Estimates for ideal, clean interfaces

{"formula": "NbAu₂(112̄0) on SrTiO₃(100)", "xc": "surrogate r2SCAN+rVV10", "remark": "this method failed a lab check: work of separation", "work of separation [J/m²]": 2.12}
{"formula": "PtSn₂(111) on RbTbS₂(101̄4)", "xc": "surrogate r2SCAN+rVV10", "remark": "this method failed a lab check: work of separation", "work of separation [J/m²]": 0.54}
{"formula": "BaNiF₆(101̄0) on PtS(001)", "xc": "surrogate r2SCAN+rVV10", "work of separation [J/m²]": 0.65}
{"formula": "ScSe(100) on YH₂(111)", "xc": "surrogate r2SCAN+rVV10", "work of separation [J/m²]": 0.87}
{"formula": "P6/mmm CoSn(0001) on Pm-3m AuZn(100)", "xc": "surrogate r2SCAN+rVV10", "work of separation [J/m²]": 3.02}
{"formula": "NiAl(110) on MoSi2(101) (molybdenum disilicide structure)", "xc": "surrogate r2SCAN+rVV10", "remark": "this method has passed no lab check, and failed one on pairs that react", "work of separation [J/m²]": 3.56}
{"formula": "AuBr(001) on La₂O₂S(0001)", "xc": "surrogate r2SCAN+rVV10", "work of separation [J/m²]": 0.24}
{"formula": "PtTe₂(0001) on Ag(111)", "xc": "surrogate r2SCAN+rVV10", "work of separation [J/m²]": 1.08}